Estimates, from a fitted model

For each compound: ML-estimated shear modulus μ [GPa]; ML-estimated melting point [K]; ML-estimated Debye temperature [K]; ML-estimated modulus of compression [GPa]; ML-estimated heat of formation [eV/atom]
Ta0.75Sn0.25CaV = 34.4, 1445, 253, 69, -0.06
Nb4GaC3 = 136, 2507, 570, 225, -0.66
K2HfBr4.2Cl1.8 = 7.9, 947, 147, 14.5, -1.99
Ni0.9Au0.1 = 77, 1599, 391, 187, -0.02
Ag0.2Te0.8 = 15.9, 697, 163, 38.1, -0.02
AsPt3 = 46.3, 1306, 205, 213, -0.24
Si4C = 91, 1656, 754, 130, 0.01
GeTi = 77, 1821, 473, 135, -0.68